strontium hafnate/PbZr0.75Sn0.25O3 heterostructure, coherently strained to (001)-oriented YGa0.25Lu0.75O3 by an ML model of a dielectric-dependent hybrid + SOC (remark: this method failed a lab check) -> hole barrier from the first layer into the second -1.11 eV
BaHf0.5Ti0.5O3/KNbO3 on KTaO3(001) by an ML model of a dielectric-dependent hybrid + SOC (remark: this method failed a lab check) -> hole barrier from the first layer into the second -0.13 eV
β-Al0.5In0.5GaO3/β-(Al0.75In0.25)2O3 heterostructure, coherently strained to (001)-oriented β-Al0.75Ga1.25O3 by an ML model of a dielectric-dependent hybrid + SOC (remark: this method failed a lab check) -> hole barrier from the first layer into the second 0.50 eV
YScO3/Ba0.5Sr0.5TiO3 on PbGeO3(001) by an ML model of a dielectric-dependent hybrid + SOC (remark: this method failed a lab check) -> hole barrier from the first layer into the second -0.26 eV
PbHf0.75Sn0.25O3/Ba0.5Pb0.5SnO3 heterostructure, coherently strained to (001)-oriented SrHfO3 by an ML model of a dielectric-dependent hybrid + SOC (remark: this method failed a lab check) -> hole barrier from the first layer into the second 0.77 eV
K0.5Ag0.5TaO3/barium titanate heterostructure, coherently strained to (001)-oriented KTaO3 by an ML model of a dielectric-dependent hybrid + SOC (remark: this method failed a lab check) -> hole barrier from the first layer into the second -0.11 eV
β-(Al0.625Ga0.375)2O3/β-(In0.125Ga0.875)2O3 heterostructure, coherently strained to (−201)-oriented β-AlIn0.25Ga0.75O3 by an ML model of a dielectric-dependent hybrid + SOC (remark: this method failed a lab check) -> hole barrier from the first layer into the second -0.44 eV
lanthanum scandate/Sr0.5Pb0.5Zr0.5Ti0.5O3 heterostructure, coherently strained to (001)-oriented LaSc0.5In0.5O3 by an ML model of a dielectric-dependent hybrid + SOC (remark: this method failed a lab check) -> hole barrier from the first layer into the second -0.82 eV
PbSn0.5Ti0.5O3/Ba0.5Ca0.5Hf0.25Sn0.75O3 heterostructure, coherently strained to (001)-oriented LaAl0.75Ga0.25O3 by an ML model of a dielectric-dependent hybrid + SOC (remark: this method failed a lab check) -> hole barrier from the first layer into the second 1.61 eV
strontium titanate/SrZr0.5Hf0.5O3 heterostructure, coherently strained to (001)-oriented KNbO3 by an ML model of a dielectric-dependent hybrid + SOC (remark: this method failed a lab check) -> hole barrier from the first layer into the second 0.80 eV
Ba0.5Pb0.5Zr0.25Hf0.75O3/CaZrO3 on BaSn0.5Ti0.5O3(001) by an ML model of a dielectric-dependent hybrid + SOC (remark: this method failed a lab check) -> hole barrier from the first layer into the second 0.84 eV
β-Al1.25In0.25Ga0.5O3/β-Al1.5In0.25Ga0.25O3 on β-In0.25Ga1.75O3(010) by an ML model of a dielectric-dependent hybrid + SOC (remark: this method failed a lab check) -> hole barrier from the first layer into the second 0.05 eV
barium titanate/Sr0.5Pb0.5Sn0.75Ti0.25O3 heterostructure, coherently strained to (001)-oriented SrTiO3 by an ML model of a dielectric-dependent hybrid + SOC (remark: this method failed a lab check) -> hole barrier from the first layer into the second -0.48 eV
calcium zirconate/lead metastannate heterostructure, coherently strained to (001)-oriented KTaO3 by an ML model of a dielectric-dependent hybrid + SOC (remark: this method failed a lab check) -> hole barrier from the first layer into the second -0.93 eV
BiAl0.75Lu0.25O3/CaZrO3 on Ba0.5Pb0.5Sn0.5Ti0.5O3(001) by an ML model of a dielectric-dependent hybrid + SOC (remark: this method failed a lab check) -> hole barrier from the first layer into the second 0.82 eV
barium zirconate/PbZr0.5Sn0.5O3 heterostructure, coherently strained to (001)-oriented NdScO3 by an ML model of a dielectric-dependent hybrid + SOC (remark: this method failed a lab check) -> hole barrier from the first layer into the second -0.97 eV
Y0.5Bi0.5ScO3/Ba0.5Sr0.5HfO3 heterostructure, coherently strained to (001)-oriented K0.5Ag0.5NbO3 by an ML model of a dielectric-dependent hybrid + SOC (remark: this method failed a lab check) -> hole barrier from the first layer into the second 1.40 eV
potassium tantalate/lanthanum aluminate heterostructure, coherently strained to (001)-oriented Ba0.5Sr0.5Hf0.25Sn0.75O3 by an ML model of a dielectric-dependent hybrid + SOC (remark: this method failed a lab check) -> hole barrier from the first layer into the second -0.09 eV
Sr0.5Pb0.5SnO3/Ba0.5Pb0.5Zr0.75Ge0.25O3 heterostructure, coherently strained to (001)-oriented Ca0.5Pb0.5Zr0.5Ge0.5O3 by an ML model of a dielectric-dependent hybrid + SOC (remark: this method failed a lab check) -> hole barrier from the first layer into the second -0.08 eV
β-Al1.5In0.25Ga0.25O3/β-AlGaO3 heterostructure, coherently strained to (010)-oriented β-Al0.75In0.5Ga0.75O3 by an ML model of a dielectric-dependent hybrid + SOC (remark: this method failed a lab check) -> hole barrier from the first layer into the second -0.21 eV
lead titanate/Ba0.5Pb0.5TiO3 heterostructure, coherently strained to (001)-oriented LSAT by an ML model of a dielectric-dependent hybrid + SOC (remark: this method failed a lab check) -> hole barrier from the first layer into the second 0.12 eV
β-Al0.5In0.25Ga1.25O3/β-Al1.25Ga0.75O3 on β-Ga2O3(−201) by an ML model of a dielectric-dependent hybrid + SOC (remark: this method failed a lab check) -> hole barrier from the first layer into the second 0.43 eV
K0.5Na0.5TaO3/silver tantalate heterostructure, coherently strained to (001)-oriented KTaO3 by an ML model of a dielectric-dependent hybrid + SOC (remark: this method failed a lab check) -> hole barrier from the first layer into the second -0.64 eV
calcium titanate/strontium titanate heterostructure, coherently strained to (001)-oriented SrTiO3 by an ML model of a dielectric-dependent hybrid + SOC (remark: this method failed a lab check) -> hole barrier from the first layer into the second -0.21 eV